ML estimates for possibly hypothetical materials (not calculations)

PtCoO2(01-12)/nickel monoaluminide (110) was studied in ML-r²SCAN+rVV10 (remark: this method failed a lab check), where its work of separation equals 2.5 J m⁻². Ho4O12Zr3(010) surface (P-1, triclinic) (from the bulk band edges) was studied in ML-DFT (r2SCAN) (remark: 4f levels left out), where its ionization potential (IP) equals 6.7 eV. Within ML-r²SCAN+rVV10, Na2S4SiSn (Pmn21, orthorhombic) is found to have a modulus of rigidity of 13 GPa. Within ML-r²SCAN+rVV10, ML zirconium trisulfide in contact with zirconium nitride (100) is found to have a rigid work of separation of 3.0 J m⁻². Within ML-r²SCANh, Cs4SnO4 (Fddd) is found to have an optical dielectric constant of 3.0. a cobalt/zinc oxide (000-1) Schottky junction was studied in ML-r²SCAN with HSE06 band edges (remark: this method failed a lab check), where its n-type Schottky barrier equals 0.0 eV. AlAs2K2Pd5(314) surface (I4/mmm, tetragonal) was studied in ML-RPBE, where its ΔE_O (RPBE) equals 0.1 eV. Within ML-r²SCAN+rVV10, a-Ge-Ta (13 at.% Ta, balance Ge) (remark: a learned potential made the glass) is found to have a formation energy relative to the pure elements of 0.2 eV per atom.